Formula; Symmetry; Case; Method; Result
Al2Ni2Fe3Ti; P-4m2, No. 115; -; ML-r2SCAN; spin polarization at the Fermi level -17 %
Sr2UO10P2; I4/m, No. 87; at T = 300 K; ML-r2SCAN; median mean free path of heat carriers 16.4 nm
ScGa2Pd4Au; Cmcm; -; ML-r2SCAN; reflectance at a wavelength of 450 nm 49.7 %
NbNi2Pt3; P-3m1, No. 164; -; ML-r2SCAN; interband ε_2 at 2 eV 29.0
GdY15O24; C2, No. 5; -; ML-r²SCAN shifted to the HSE06 gap; E_onset (direct absorption, α = 1/μm) 5.77 eV
Rb3ScSe3; R-3, No. 148; -; ML-r²SCAN shifted to the HSE06 gap; ordinary index n_o at 589 nm (E ⊥ c) 2.11
SnMn3SrRa3O10; P-1, No. 2; -; ML-r²SCAN+U; electron density-of-states effective mass 1.48 m_0
Ga6FeSr; P4/mmm, No. 123; -; ML-r2SCAN; average speed of sound 2.59 km/s